# ML estimates for possibly hypothetical materials (not first-principles results)

With ML-r²SCAN, we obtain for Ag₂MgSnTe₄ in #82 an average lattice thermal conductivity κ_L at 300 K without isotope scattering (Boltzmann transport equation, r2SCAN) of 1.22 W/mK.

With ML-r²SCAN, we obtain for BT2 in #64 (T/K = 300) an isotope-pure lattice thermal conductivity (LTC) of 3.16 W/mK.